Estimated by a model fitted to DFT

crystal, method, remark, work of separation [J/m²]
W5Si3(101) with a Ta5Ge3(101) overlayer, surrogate r²SCAN+rVV10, -, 4.8
Sc(0001)/Ta-terminated aluminium diboride-type TaB2(0001), surrogate r²SCAN+rVV10, "this method has passed no lab check, and failed one on pairs that react", 3.7
BeO(0001)B with a Nb2AlC(0001) overlayer, surrogate r²SCAN+rVV10, this method failed a lab check: work of separation, 2.3
Li(111) with a Na(111) overlayer, surrogate r²SCAN+rVV10, -, 0.7
PdTe2(0001) with a FeCo(110) overlayer, surrogate r²SCAN+rVV10, -, 2.2
ScAl3(110) with a HfN(100) overlayer, surrogate r²SCAN+rVV10, -, 1.8
Pnnm PtGe2(110) on Cmc21 Cs2Se3(110), surrogate r²SCAN+rVV10, this method failed a lab check: work of separation, 0.7
Pm-3m NbIr3(110) on Fm-3m LiBr(100), surrogate r²SCAN+rVV10, this method failed a lab check: work of separation, 1.2
BaMg2Bi2(0001) with a trigonal SiO2(10-11) overlayer, surrogate r²SCAN+rVV10, -, 1.9
Pmc21 AlGaN2(110) [wurtzite (10-10)] on P4/mmm K2PtCl4(111), surrogate r²SCAN+rVV10, -, 0.6
Al(001) on In2O3(0001) (corundum structure), surrogate r²SCAN+rVV10, this method failed a lab check: a work of adhesion's change between two substrates, 2.4
P63/mmc Mg(0001) on P63/mmc Ho(10-11), surrogate r²SCAN+rVV10, -, 1.7
Ca(001)/ilmenite-type MgTiO3(0001), surrogate r²SCAN+rVV10, this method failed a lab check: a work of adhesion's change between two substrates, 1.6
V3Si(100) with a MgB2(10-11) overlayer, surrogate r²SCAN+rVV10, -, 3.4
V(110) with a NiSi2(111) overlayer, surrogate r²SCAN+rVV10, -, 3.9
Tl(0001)/B-type pentoxide-type Nb2O5(110), surrogate r²SCAN+rVV10, this method failed a lab check: a work of adhesion's change between two substrates, 0.6
LiBr(100) with a Sr2In2O5(100) overlayer, surrogate r²SCAN+rVV10, -, 1
ZnO(0001)A with a Na2O(111) overlayer, surrogate r²SCAN+rVV10, -, 1.2
Mg2Si(111) with a PtSn(10-11) overlayer, surrogate r²SCAN+rVV10, this method failed a lab check: work of separation, 2.4
Re(0001)/fluorite-type CeO2(110), surrogate r²SCAN+rVV10, this method failed a lab check: a work of adhesion's change between two substrates, 1.8
Pd(111)/TiAl-terminated antiperovskite-type Ti3AlN(001), surrogate r²SCAN+rVV10, "this method has passed no lab check, and failed one on pairs that react", 4.6
MgSb2O6(100) with a BaS(100) overlayer, surrogate r²SCAN+rVV10, -, 0.9
I4/mmm Mn2Au(001) on P42/mnm MgF2(100), surrogate r²SCAN+rVV10, this method failed a lab check: work of separation, 0.5
rhombohedral BaTiO3(11-20) with a Na(111) overlayer, surrogate r²SCAN+rVV10, this method failed a lab check: work of separation, 0.8
Pm-3m BaMoO3(100) on Fm-3m LiCl(100), surrogate r²SCAN+rVV10, this method failed a lab check: work of separation, 0.7
Ti(10-11) with a Nb3Sn(110) overlayer, surrogate r²SCAN+rVV10, -, 4.4
P63/mcm Zr5Al3C(10-10) on P-3m1 MgO2H2(0001), surrogate r²SCAN+rVV10, this method failed a lab check: work of separation, 0.4
Mo3Ga(111) with a TaSe3(10-1) overlayer, surrogate r²SCAN+rVV10, -, 2.2
Fm-3m LiI(100) on Fdd2 Sr3P4(100), surrogate r²SCAN+rVV10, -, 0.7
Ga2Te5(121) with a HfB2(10-11) overlayer, surrogate r²SCAN+rVV10, this method failed a lab check: work of separation, 1.7
Fm-3m PaAs(100) on I-4 ZnIn2Se4(100), surrogate r²SCAN+rVV10, this method failed a lab check: work of separation, 1
GaAs(110) with a Co3O4(110) overlayer, surrogate r²SCAN+rVV10, -, 1.4